Estimates, from a fitted model

Columns: ML-estimated stiffness coefficient C12 [GPa]; ML-estimated characteristic Debye temperature [K]; ML-estimated hardness [gigapascals]; ML-estimated formation energy [eV/atom]
Mn2.13Ni0.3Fe0.47Ca0.12Ga1.98Si3O12 (Ia-3d, cubic) | 111 631 12.5 -2.6
Zn0.74Fe0.18Mg0.08Cr0.16Al1.84O4 | 167 726 12.9 -3.0
Ca0.108Mn2.43Al1.98Cd0.012Fe0.47Si3O12 | 111 723 13.7 -2.9
Ca5MgNb2SiO13 | 83 557 9.0 -3.3
Mg2C | 12.1 795 8.2 -0.06
Fe0.44Ni0.56 | 131 422 1.88 -0.06
Se0.1Ni0.9Ga1.97 | 69 341 5.3 -0.36
Si2Pt | 143 361 10.3 -0.44